| Compound | Space group | System | Functional | Remark | Result |
|---|---|---|---|---|---|
| CeCo2La3NaO10 | P-1 | - | ML-r²SCAN+U | - | modulus of elasticity in shear 64 GPa |
| Hf2Cu–4H-SiC(000-1) interface | - | - | ML-r²SCAN | - | interface energy 1.0 J/m^2 |
| RbLiZn2Te4 | P-42m | - | ML-r²SCAN+rVV10 | - | modulus of elasticity in shear 12 GPa |
| C13H13N3O4 | Pc | - | ML-HSE | - | estimated band gap 2.9 eV |
| In0.3125Ga0.6875As0.3125Sb0.6875/Al0.5625Ga0.4375As0.375Sb0.625 on In0.6875Ga0.3125P(001) | - | - | ML-HSE06+SOC | this method failed a lab check | valence-band offset (In0.3125Ga0.6875As0.3125Sb0.6875 minus Al0.5625Ga0.4375As0.375Sb0.625) 0.4 eV |
| BaCa6Mg5 | Cmmm | - | ML-r²SCAN | - | formation energy from the elements 0.0 eV atom⁻¹ |
| (001)-oriented MoRbS2 surface | P21/m | - | ML-r²SCAN+rVV10 | - | surface energy 0.5 J/m^2 |
| (101)-oriented GaNV3 surface | Cmcm | - | ML-r²SCAN | - | work function Φ 4.2 eV |
| amorphous Ge0.09As0.5Sb0.07Te0.27Se0.07 | - | - | ML-r²SCAN+D3 | a learned potential made the glass | estimated bandgap without tail states 1.1 eV |
| Pb(100)/1L-α-In2Se3 (tetrahedral In down) junction | - | - | ML-r²SCAN+rVV10 | - | unrelaxed W_sep 0.3 J/m^2 |
| hexagonal Al5C3N(0001)/tetragonal Ba4As2O(001) | - | - | ML-r²SCAN+rVV10 with HSE06 band edges | - | valence-band offset (Al5C3N minus Ba4As2O) -0.8 eV |
| RuSbTa | F-43m | - | ML-r²SCAN | - | ε∞ 18 |
| Li2O2 | P42/mnm | interstitial O, in the growth that favours it most | ML-r²SCAN with HSE06 band edges | further charges may be stable | formation energy with the Fermi level at midgap 1.7 eV |
| BCuIr2 | P63/mmc | - | ML-r²SCAN | - | intraband plasma frequency 5.7 eV |
| CuO7Se2 | C2/c | - | ML-r²SCAN+U+rVV10 | - | modulus of elasticity in shear 17 GPa |
| tetragonal InGaAs2(100) [zincblende (110)]/monoclinic Y2SiO5(10-1) | - | - | ML-r²SCAN+rVV10 | this method failed a lab check | work of separation 0.8 J/m^2 |
| Si-ended Mo3Si(110)/Ir(001) interface | - | - | ML-r²SCAN+rVV10 | this method failed a lab check | work of separation 5.2 J/m^2 |
| amorphous N-Si-H-C (33 at.% Si, 8 at.% H and 6 at.% C, balance N, 2.392 g/cc) | - | - | ML-r²SCAN | a learned potential made the glass | zero-frequency dielectric constant 6.3 |
| Mn2GeO6 | P42/mmc | at 300 K | ML-r²SCAN+U | - | κ_lat without phonon-isotope scattering 42 W m-1 K-1 |
| Zn(0001)/1L-ZrS3 junction | - | - | ML-r²SCAN+rVV10 with HSE06 band edges | this method failed a lab check | φBn 0.1 eV |
| Ga0.125Al0.875N/Ga0.6875In0.3125N (substrate: GaN(0001)) | - | - | ML-HSE06+SOC | this method failed a lab check | conduction-band offset (In0.3125Ga0.6875N minus Al0.875Ga0.125N) -1.6 eV |
| Nb2O9Sr4 | P63/m | oxygen self-interstitial (O(i)) | ML-r²SCAN with HSE06 band edges | further charges may be stable | charge-state transition level (0/-1) referenced to the VBM 2.3 eV |
| Ge2H2O5 | Ima2 | - | ML-HSE | - | estimated band gap 4.7 eV |
| C3GaInTi5 | R3m | - | ML-r²SCAN | - | modulus of elasticity in shear 120 GPa |